Surrogate-model predictions

| formula | method | remark | result |
|---|---|---|---|
| P6/mmm BaAg5(0001) on Fm-3m Ac(111) | ML-predicted r2SCAN+rVV10 | - | separation work 1.8 J m⁻² |
| orthorhombic AgCu2PS4 (110) covered by trigonal Ti2O (0001) | ML-predicted r2SCAN+rVV10 | this method failed a lab check: work of separation | separation work 3.2 J m⁻² |
| P63/mmc Mg(10-10) on P4/mbm Mo3B2(100) | ML-predicted r2SCAN+rVV10 | - | separation work 2.7 J m⁻² |
| Pm-3m MgAu(110) on R-3c AlF3(01-12) | ML-predicted r2SCAN+rVV10 | this method failed a lab check: work of separation | separation work 0.7 J m⁻² |
| trigonal CaMg2Bi2 (0001) covered by B2 VTc (111) | ML-predicted r2SCAN+rVV10 | this method failed a lab check: work of separation | separation work 2.3 J m⁻² |
| monoclinic Ba2Bi2O5 (100) covered by orthorhombic BaSi2O5 (100) | ML-predicted r2SCAN+rVV10 | - | separation work 0.5 J m⁻² |
| Cmcm YGe3(010) on I41/a BaWO4(001) | ML-predicted r2SCAN+rVV10 | this method failed a lab check: work of separation | separation work 1.2 J m⁻² |
| rock-salt NdN (100) covered by orthorhombic Ru5Si3 (010) | ML-predicted r2SCAN+rVV10 | this method failed a lab check: work of separation | separation work 2.5 J m⁻² |
| Im-3m Ta(110) on Fm-3m SrF2(110) | ML-predicted r2SCAN+rVV10 | this method failed a lab check: work of separation | separation work 0.7 J m⁻² |
| I-42d ZnGeP2(100) on P63mc ZnO(11-20) | ML-predicted r2SCAN+rVV10 | - | separation work 1.5 J m⁻² |
| B2 TbMg (111) covered by hexagonal Nb2GaC (0001) | ML-predicted r2SCAN+rVV10 | - | separation work 3.1 J m⁻² |
| MgCO3 (10−14) with an Y (0001) overlayer | ML-predicted r2SCAN+rVV10 | this method failed a lab check: a work of adhesion's change between two substrates | ideal work of separation (W_sep) 0.8 J m⁻² |
| hexagonal PtSb (10-10) covered by trigonal Ni2In3 (0001) | ML-predicted r2SCAN+rVV10 | - | separation work 1.6 J m⁻² |
| rhombohedral NiS (02-21) covered by tetragonal Zr3Te (110) | ML-predicted r2SCAN+rVV10 | - | separation work 4.5 J m⁻² |
| fcc Rh (110) covered by L10 NbIr (110) | ML-predicted r2SCAN+rVV10 | - | separation work 5.6 J m⁻² |
| orthorhombic BaBr2 (101) covered by orthorhombic CrB (111) | ML-predicted r2SCAN+rVV10 | this method failed a lab check: work of separation | separation work 0.5 J m⁻² |
| cubic MgAu (100) covered by pyrite-type CuS2 (110) | ML-predicted r2SCAN+rVV10 | - | separation work 2.9 J m⁻² |
| orthorhombic Bi2TeO5 (100) covered by monoclinic NbAs2 (20-1) | ML-predicted r2SCAN+rVV10 | this method failed a lab check: work of separation | separation work 0.5 J m⁻² |
| monoclinic CuAl (001) covered by cubic RuAl (110) | ML-predicted r2SCAN+rVV10 | - | separation work 3.7 J m⁻² |
| rhombohedral Sb (0001) covered by monoclinic TiO (20-1) | ML-predicted r2SCAN+rVV10 | - | separation work 1.1 J m⁻² |
| B27-TiB (210) covered by bcc Mo (100) | ML-predicted r2SCAN+rVV10 | - | separation work 5.5 J m⁻² |
| P21/c HfO2(11-1) on F-43m Li2AgSb(100) | ML-predicted r2SCAN+rVV10 | - | separation work 1 J m⁻² |
| cubic NaCl (100) covered by tetragonal BaTe3 (001) | ML-predicted r2SCAN+rVV10 | - | separation work 0.2 J m⁻² |
| tetragonal CdGeAs2 (110) covered by hexagonal Cr2AlC (10-10) | ML-predicted r2SCAN+rVV10 | this method failed a lab check: work of separation | separation work 1.3 J m⁻² |